Estimates, from a fitted model

For each compound: ML-estimated thermal conductivity [W/(m K)]; ML-estimated formation enthalpy [eV atom⁻¹]; ML-estimated bulk modulus [gigapascals]; ML-estimated shear modulus [gigapascals]
IrSn3: 9.1, -0.30, 108, 50
Li2Cu3Ge4O12: 4.56, -1.7, 88, 47.7
CeMg6Ge3C: 2.16, -0.41, 66, 49.8
Zr6Mo2P6O33: 3.22, -2.9, 73, 42.7
Sr7NdHf3Au3O19: 1.71, -2.8, 138, 66
Zn0.84Be0.0388Cd0.0012Hg0.12Se: 1.82, -0.76, 64, 27.2
Sr2Ta3Ti3Sn3: 2.35, -0.35, 81, 40.8
Sm3Bi5O12: 1.40, -2.2, 73, 38.9